These calculated values have been blurred a little, so none is exact

* wurtzite AlN, Ge at a site normally held by Al as a nearest neighbour of a single N vacancy: approximate HSE06 binding energy (positive if they attract) (Fermi level at mid-gap) 0.04 eV
* monoclinic ZrO2, Nb on Zr's site next to interstitial F: approximate HSE06 (remark: Nb_Zr–F_i can rearrange into a lower defect; the host may rearrange around F_i(0); F_i can rearrange into a lower defect) binding energy (positive if they attract) (between neutral defects) 3.03 eV
* hexagonal La2O3, Al substituting for La immediately neighbouring Al occupying one La site: approximate HSE06 equilibrium binding energy at the host's own trapped hole's level 0.01 eV
* o-HfO2 (space group Pca21), N_O-Ti_Hf complex: approximate HSE06 (remark: the host may rearrange around N_O–Ti_Hf(+5); the host may rearrange around N_O(+5); N_O(+5) may not be converged) pair binding energy (N_O(+5) + Ti_Hf(0) → N_O–Ti_Hf(+5)) 1.48 eV